1. amorphous 77.2SiO$_{2}$–17Al$_{2}$O$_{3}$–5.8MgO (mol%): ML-r2SCAN meta-GGA (remark: a learned potential made the glass) energy of formation (E$_{form}$) -3.0 eV per atom
2. amorphous Ge$_{38}$Ga$_{9}$Si$_{10}$S$_{28}$Te$_{15}$: ML-r2SCAN+D3 (remark: a learned potential made the glass) energy of formation (E$_{form}$) -0.2 eV per atom
3. amorphous Ge$_{41}$As$_{19}$S$_{36}$Se$_{4}$: ML-r2SCAN+D3 (remark: a learned potential made the glass) energy of formation (E$_{form}$) -0.1 eV per atom
4. amorphous Al$_{0.78}$Ta$_{0.22}$O$_{0.86}$N$_{0.573}$: ML-r2SCAN meta-GGA (remark: a learned potential made the glass) energy of formation (E$_{form}$) -2.3 eV per atom
5. amorphous 81SiO$_{2}$–19La$_{2}$O$_{3}$ (mol%): ML-r2SCAN meta-GGA (remark: a learned potential made the glass) energy of formation (E$_{form}$) -3.2 eV per atom
6. amorphous Ge$_{32}$Te$_{51}$S$_{17}$: ML-r2SCAN+D3 (remark: a learned potential made the glass) energy of formation (E$_{form}$) 0.0 eV per atom
7. amorphous Al76Mg24 oxide: ML-r2SCAN meta-GGA (remark: a learned potential made the glass) energy of formation (E$_{form}$) -3.1 eV per atom
8. amorphous 23.4Y$_{2}$O$_{3}$–46.9SiO$_{2}$–14.5La$_{2}$O$_{3}$–15.2SrO (mol%): ML-r2SCAN meta-GGA (remark: a learned potential made the glass) energy of formation (E$_{form}$) -3.5 eV per atom
9. amorphous 74.9SiO$_{2}$–18.2SrO–7Al$_{2}$O$_{3}$ (mol%): ML-r2SCAN meta-GGA (remark: a learned potential made the glass) energy of formation (E$_{form}$) -3.0 eV per atom
10. amorphous Y47Ti32Mn21 oxynitride with 36% N: ML-r2SCAN meta-GGA (remark: a learned potential made the glass) energy of formation (E$_{form}$) -2.4 eV per atom
11. amorphous Ta34Al32Si25Ti9 oxide: ML-r2SCAN meta-GGA (remark: a learned potential made the glass) energy of formation (E$_{form}$) -3.0 eV per atom
12. amorphous Sb$_{9}$S$_{91}$: ML-r2SCAN+D3 (remark: a learned potential made the glass) energy of formation (E$_{form}$) 0.0 eV per atom
13. amorphous Ge27Si9Te5S59: ML-r2SCAN+D3 (remark: a learned potential made the glass) energy of formation (E$_{form}$) -0.3 eV per atom
14. amorphous Ge$_{0.72}$Ta$_{0.28}$O$_{1.834}$N$_{0.204}$: ML-r2SCAN meta-GGA (remark: a learned potential made the glass) energy of formation (E$_{form}$) -2.2 eV per atom
15. amorphous 45SiO$_{2}$–32TiO$_{2}$–23MgO (mol%): ML-r2SCAN meta-GGA (remark: a learned potential made the glass) energy of formation (E$_{form}$) -3.0 eV per atom
16. amorphous Si86Al14 oxynitride with 30% N: ML-r2SCAN meta-GGA (remark: a learned potential made the glass) energy of formation (E$_{form}$) -2.3 eV per atom
17. amorphous Si$_{0.55}$Al$_{0.35}$La$_{0.1}$O$_{0.963}$N$_{0.542}$: ML-r2SCAN meta-GGA (remark: a learned potential made the glass) energy of formation (E$_{form}$) -2.3 eV per atom
18. amorphous La48Si35Sc17 oxide: ML-r2SCAN meta-GGA (remark: a learned potential made the glass) energy of formation (E$_{form}$) -3.5 eV per atom
19. amorphous 73.6SiO$_{2}$–22.8SnO$_{2}$–3.6Y$_{2}$O$_{3}$ (mol%): ML-r2SCAN meta-GGA (remark: a learned potential made the glass) energy of formation (E$_{form}$) -2.7 eV per atom
20. amorphous 55Ta$_{2}$O$_{5}$–45Sc$_{2}$O$_{3}$ (mol%): ML-r2SCAN meta-GGA (remark: a learned potential made the glass) energy of formation (E$_{form}$) -3.1 eV per atom
21. amorphous Ge69Ta31 oxide: ML-r2SCAN meta-GGA (remark: a learned potential made the glass) energy of formation (E$_{form}$) -2.4 eV per atom
22. amorphous 57.3SiO$_{2}$–21Ta$_{2}$O$_{5}$–15.3TiO$_{2}$–6.4Al$_{2}$O$_{3}$ (mol%): ML-r2SCAN meta-GGA (remark: a learned potential made the glass) energy of formation (E$_{form}$) -3.0 eV per atom
23. amorphous Sn$_{0.44}$Ti$_{0.3}$La$_{0.26}$O$_{1.479}$N$_{0.261}$: ML-r2SCAN meta-GGA (remark: a learned potential made the glass) energy of formation (E$_{form}$) -2.4 eV per atom
24. amorphous As86Mg14 oxide: ML-r2SCAN meta-GGA (remark: a learned potential made the glass) energy of formation (E$_{form}$) -1.9 eV per atom
25. amorphous Sb12Ga8Se80: ML-r2SCAN+D3 (remark: a learned potential made the glass) energy of formation (E$_{form}$) -0.1 eV per atom
26. amorphous 63SiO$_{2}$–23.3Y$_{2}$O$_{3}$–13.7Al$_{2}$O$_{3}$ (mol%): ML-r2SCAN meta-GGA (remark: a learned potential made the glass) energy of formation (E$_{form}$) -3.3 eV per atom
27. amorphous 71SiO$_{2}$–25.2Sc$_{2}$O$_{3}$–1.9Ta$_{2}$O$_{5}$–1.9Al$_{2}$O$_{3}$ (mol%): ML-r2SCAN meta-GGA (remark: a learned potential made the glass) energy of formation (E$_{form}$) -3.2 eV per atom
28. amorphous Si$_{0.88}$Mg$_{0.12}$O$_{1.231}$N$_{0.433}$: ML-r2SCAN meta-GGA (remark: a learned potential made the glass) energy of formation (E$_{form}$) -2.3 eV per atom
29. amorphous 44.5La$_{2}$O$_{3}$–43.8SiO$_{2}$–11.7Ta$_{2}$O$_{5}$ (mol%): ML-r2SCAN meta-GGA (remark: a learned potential made the glass) energy of formation (E$_{form}$) -3.4 eV per atom
30. amorphous Si$_{0.63}$Al$_{0.31}$Y$_{0.06}$O$_{1.483}$N$_{0.222}$: ML-r2SCAN meta-GGA (remark: a learned potential made the glass) energy of formation (E$_{form}$) -2.7 eV per atom
31. amorphous 65.8SiO$_{2}$–28.2Al$_{2}$O$_{3}$–6Sc$_{2}$O$_{3}$ (mol%): ML-r2SCAN meta-GGA (remark: a learned potential made the glass) energy of formation (E$_{form}$) -3.1 eV per atom
32. amorphous La49Si46Mg5 oxide: ML-r2SCAN meta-GGA (remark: a learned potential made the glass) energy of formation (E$_{form}$) -3.4 eV per atom